Surrogate-model predictions

Q: What does ML-HSE06 give for Ga on the C sublattice and substitutional Mg on the Si site on neighbouring sites in 4H-SiC in P63mc?
A: The binding energy (positive if they attract) (Ga_C(-1) + Mg_Si(-1) → Ga_C–Mg_Si(-2)) is 0.44 eV.

Task: estimate the ML-HSE06 result for C on Si's site next to P on Si's site in Si-I.
Answer: fixed-charge binding energy (q = 0) -0.09 eV

Task: estimate the surrogate HSE06 result for the Hf_Ge-Sn_Ge complex in diamond-cubic Ge in Fd-3m.
Answer: stabilization energy of the pair in Hf_Ge(0) + Sn_Ge(0) → Hf_Ge–Sn_Ge(0) 0 eV

Task: estimate the ML-estimated HSE06 result for the nearest-neighbour pair of Be at a site normally held by Si and substitutional In on the Hf site in HfSiO4 in I41/amd.
Answer: pair binding energy at total charge 0 0.86 eV

Q: What does ML-predicted HSE06 give for the Lu_Be-P_O complex in wurtzite BeO?
A: The complex binding energy for total charge -2 is 0.81 eV.

Q: What does estimated HSE06 give for silver replacing a gallium atom next to silver in place of one indium atom in crystalline InGaZnO4, with Ga and Zn ordered in rows?
A: The binding energy (Fermi level at the valence band's top) is 0.07 eV.

Q: What does estimated HSE06 give for the first-neighbour pair formed by Ta occupying one Hf site and Lu at a site normally held by Hf in polar orthorhombic HfO2?
A: The binding energy (positive if they attract) (Lu_Hf(0) + Ta_Hf(+1) → Lu_Hf–Ta_Hf(+1)) is 0.11 eV.

Task: estimate the ML-HSE06 result for a nearest-neighbor pair of interstitial nickel and a vacancy on the nitrogen site in wurtzite AlN.
Answer: binding energy at E_F = the valence band's top -2.02 eV

Q: What does estimated HSE06 give for a nearest-neighbor pair of a vacancy on the Si site and Zn at a Si site in quartz (SiO2) in P3221?
A: The binding energy (positive if they attract) (Zn_Si(-2) + v_Si(-4) → Zn_Si–v_Si(-6)) is -2.85 eV.

Task: estimate the ML-estimated HSE06 result for a complex of the F interstitial and the H_i defect at nearest-neighbour separation in cubic AlAs.
Answer: E_B (neutral) 2.41 eV

Task: estimate the estimated HSE06 result for interstitial H next to interstitial Li in diamond.
Answer: fixed-charge binding energy for H_i(0) + Li_i(+1) → H_i–Li_i(+1) 1.02 eV

Task: estimate the ML-predicted HSE06 result for Br on O's site next to Mg on Ge's site in rutile GeO2 in P42/mnm.
Answer: binding energy (positive if they attract) (Br_O(+2) + Mg_Ge(+1) → Br_O–Mg_Ge(+3)) 1.96 eV

Q: What does ML-estimated HSE06 give for the H interstitial adjacent to the C_As substitutional defect in zinc-blende GaAs in F-43m?
A: The E_B (neutral) is 2.71 eV.

Q: What does surrogate HSE06 give for a P atom occupying a Si site paired with an extra, interstitial C atom in zinc-blende SiGe in F-43m (an ordered alloy)?
A: The binding energy, neutral complex from neutral partners is 1.01 eV.

Q: What does ML-estimated HSE06 give for the Cl_O-Nb_Zr pair in monoclinic ZrO2?
A: The association energy for Cl_O(+1) + Nb_Zr(+1) → Cl_O–Nb_Zr(+2) is -0.09 eV.

Task: estimate the ML-HSE06 result for a single Be atom replacing La in the first coordination shell of the Cr interstitial in hexagonal La2O3.
Answer: energy released by the reaction Be_La(-2) + Cr_i(-1) → Be_La–Cr_i(-3) 1.22 eV

Task: estimate the estimated HSE06 result for the Ga-on-B substitution with substitutional Be on the B site as its nearest neighbour in h-BN in P63/mmc.
Answer: energy lowering upon pairing, Be_B(-1) + Ga_B(0) → Be_B–Ga_B(-1) -0.05 eV

Task: estimate the surrogate HSE06 result for the As_O-I_O complex in θ-Al2O3.
Answer: binding energy (positive if they attract) (between neutral defects) 4.07 eV

Task: estimate the ML-predicted HSE06 result for a complex of Cd at a Ga site and a La atom occupying a Ga site in β-Ga2O3 in C2/m.
Answer: binding energy, neutral complex from neutral partners 0.24 eV

Task: estimate the ML-HSE06 result for a complex of In occupying one Si site and an interstitial Be atom at nearest-neighbour separation in beta-Si3N4 in P63/m.
Answer: binding energy at E_F = mid-gap 1.71 eV

Q: What does ML-estimated HSE06 give for C on Ga's site next to interstitial Ga in zinc-blende GaP?
A: The pair binding energy at total charge +2 is 1.51 eV.

Q: What does surrogate HSE06 give for Si substituting for Al paired with Ge at a site normally held by Al at nearest-neighbour distance in rhombohedral LaAlO3?
A: The binding energy (attraction positive) for Ge_Al(+1) + Si_Al(+1) → Ge_Al–Si_Al(+2) is -0.06 eV.

Task: estimate the estimated HSE06 result for the nearest-neighbour configuration of Y on the Si sublattice and substitutional Ga on the Si site in sinoite (Si2N2O).
Answer: binding energy (positive if they attract) (between neutral defects) 0.67 eV

Task: estimate the ML-estimated HSE06 result for the Nb_Ti substitutional defect adjacent to an extra Cl atom between lattice sites in rutile TiO2.
Answer: binding energy (positive if they attract) (Nb_Ti(+1) + Cl_i(+1) → Nb_Ti–Cl_i(+2)) 0 eV

Q: What does estimated HSE06 give for the nearest-neighbour pair of substitutional N on the O site and interstitial Co in rutile SnO2?
A: The binding energy of the neutral pair is 1.27 eV.

Task: estimate the estimated HSE06 result for the I_Te-I_Te complex in zinc-blende CdTe in F-43m.
Answer: defect-pair binding energy for I_Te(+1) + I_Te(+1) → I_Te–I_Te(+2) -0.21 eV

Q: What does ML-predicted HSE06 give for Ti occupying one In site with substitutional B on the In site as its nearest neighbour in bixbyite In2O3?
A: The binding energy (positive if they attract) (B_In(0) + Ti_In(+1) → B_In–Ti_In(+1)) is 0.15 eV.

Task: estimate the ML-estimated HSE06 result for a nearest-neighbor pair of a K atom occupying a Zr site and Ag at a Hf site in HfZrO4 in Pc (an ordered alloy).
Answer: binding energy of the -2 complex 1.15 eV

Q: What does ML-estimated HSE06 give for a complex of carbon replacing a zinc atom and an extra, interstitial hydrogen atom in B4 ZnO?
A: The stabilization energy of the pair in C_Zn(+2) + H_i(+1) → C_Zn–H_i(+3) is 0.22 eV.